| compound | theory | interfacial distance [angstrom] |
|---|---|---|
| Sc(0001) on Sc-ended ScB2(11−21) (aluminium diboride structure) | ML-r2SCAN+rVV10 | 1.85 |
| Ru (0001)/CaMoO4 (112) | ML-r2SCAN+rVV10 | 1.53 |
| K (110)/MgF2 (110) | ML-r2SCAN+rVV10 | 1.96 |
| Fe(110) on B-ended HfB2(0001) (aluminium diboride structure) | ML-r2SCAN+rVV10 | 1.75 |
| Nb (110)/MoO2 (100) | ML-r2SCAN+rVV10 | 1.42 |
| Na (110)/Zr-terminated Zr2SnC (0001) | ML-r2SCAN+rVV10 | 3.05 |
| TiAl (101)/Si-terminated La2SiO5 (010) | ML-r2SCAN+rVV10 | 1.45 |
| Sc (0001)/W-terminated W2B (001) | ML-r2SCAN+rVV10 | 2.38 |
| Ag (001)/BeO (10−10) | ML-r2SCAN+rVV10 | 2.58 |
| Al3Sc(111) on HfO2(001) (tetragonal zirconia structure) | ML-r2SCAN+rVV10 | 1.66 |
| Mo (110)/W5Si3 (101) | ML-r2SCAN+rVV10 | 1.97 |
| Hf (0001)/Ti-terminated Ti2SC (0001) | ML-r2SCAN+rVV10 | 2.60 |
| Ta (110)/S-terminated Ti2SC (0001) | ML-r2SCAN+rVV10 | 1.91 |
| Mo(110) on Pt2Si(112) (ThH2 structure) | ML-r2SCAN+rVV10 | 2.15 |
| Pd (111)/TeO2 (100) | ML-r2SCAN+rVV10 | 2.08 |
| TiAl (101)/B-terminated MoB2 (0001) | ML-r2SCAN+rVV10 | 1.76 |
| CuPd (110)/ZrO2-terminated BaZrO3 (001) | ML-r2SCAN+rVV10 | 2.25 |
| Sn (100)/LaScO3 (100) | ML-r2SCAN+rVV10 | 2.18 |
| Cu3Au(111) on ZnWO4(010) (wolframite structure) | ML-r2SCAN+rVV10 | 2.17 |
| Al3Sc (111)/BiOCl (001) | ML-r2SCAN+rVV10 | 2.80 |
| CuZn (110)/RuB2 (210) | ML-r2SCAN+rVV10 | 1.20 |
| Al3Sc (111)/Ti-terminated Ti5Si3 (10−11) | ML-r2SCAN+rVV10 | 1.71 |
| Sr(001) on Ca-ended CaZrO3(010) (orthorhombic perovskite structure) | ML-r2SCAN+rVV10 | 2.41 |
| Cu(001) on Pd-ended PdCoO2(0001) (delafossite structure) | ML-r2SCAN+rVV10 | 2.07 |